These calculated values have been blurred a little, so none is exact.

The approximate r²SCAN with HSE06 band edges Schottky barrier to the conduction band for WB2 on Ge(110) (remark: this method failed its lab check) is 0.5 eV.
Approximate r²SCAN with HSE06 band edges puts the Schottky barrier to the conduction band for the Si(110)–MgIr<sub>2</sub> interface (remark: this method failed its lab check) at about 0.8 eV.
Going by approximate r²SCAN with hybrid band edges, the electron barrier height for amorphous Hf0.8Zr0.2O2 on GaN (remark: a learned potential made the glass; this method failed a lab check: barrier for electrons) should be about 1.83 eV.
Evaluating the Schottky barrier to the conduction band for TiSb on ZnO(0001) (remark: this method failed its lab check) with approximate r²SCAN with HSE06 band edges gives about -0.5 eV.
If approximate r²SCAN with HSE06 band edges is used for ScAg on GaAs(110) (remark: this method failed its lab check), the resulting Schottky barrier to the conduction band is about 0.50 eV.
The approximate r²SCAN with HSE06 band edges functional places the Schottky barrier to the conduction band for the Ge(001)–Zr<sub>2</sub>Ag interface (remark: this method failed its lab check) at 0.6 eV.
As for the Hf<sub>0.8</sub>B<sub>0.2</sub>O<sub>1.9</sub>–Si interface (remark: a learned potential made the glass; this method failed its lab check), the electron barrier height with approximate r²SCAN with hybrid band edges comes out at about 1.3 eV.
When a film of V<sub>3</sub>Sn(110) [Pm-3n] on BaMgF<sub>4</sub>(010) [Cmc2<sub>1</sub>] (remark: this method failed a lab check: a barrier's change between two metals on one substrate) is treated with approximate r²SCAN+rVV10 with HSE06 band edges, the Schottky barrier to the conduction band is about 1.79 eV.
For Zn(0001) on KMgF3(110) (cubic perovskite structure), the approximate r²SCAN+rVV10 with HSE06 band edges Schottky barrier to the conduction band is about 3.67 eV.
The entry for Fm-3m Al(100) on Fd-3m C(100) (remark: this method failed a lab check: a barrier's change between two metals on one substrate) records the approximate r²SCAN+rVV10 with HSE06 band edges Schottky barrier to the conduction band as 4.48 eV.
Approximate r²SCAN with HSE06 band edges Schottky barrier to the conduction band for AuSn on BAs(110) (remark: this method failed its lab check): about 1.28 eV.
With the approximate r²SCAN with HSE06 band edges functional, the Schottky barrier to the conduction band for the BeTe(001)–Rh<sub>2</sub>Ge interface (remark: this method failed a lab check: a barrier's change between two contacts on one III–V crystal; this method failed a lab check: a barrier's change between two nitrides or other such compounds on Si or Ge) works out to about 1.9 eV.
In approximate r²SCAN+rVV10 with HSE06 band edges, the Schottky barrier to the conduction band associated with a film of ZrN(100) [Fm-3m] on Rb<sub>2</sub>SnCl<sub>6</sub>(100) [Fm-3m] (remark: this method failed a lab check: a barrier's change between two metals on one substrate) is about 0.90 eV.
For HfGa3 on AlN(000-1) (remark: this method failed its lab check), we find the approximate r²SCAN with HSE06 band edges Schottky barrier to the conduction band to be about 2.6 eV.
Approximate r²SCAN+rVV10 with HSE06 band edges Schottky barrier to the conduction band for a film of MoC(11-20) [P-6m2] on MoSe<sub>2</sub>(0001) [P6<sub>3</sub>/mmc] (remark: this method failed a lab check: a barrier's change between two metals on one substrate): 1.03 eV.
The approximate r²SCAN with HSE06 band edges prediction for the Schottky barrier to the conduction band of the SiGe(110)–PdBi<sub>2</sub> interface (remark: this method failed its lab check) is about 0.78 eV.
For reference, the approximate r²SCAN+rVV10 with HSE06 band edges Schottky barrier to the conduction band for Ag(111) on an YF<sub>3</sub>(111) substrate is 4.1 eV.
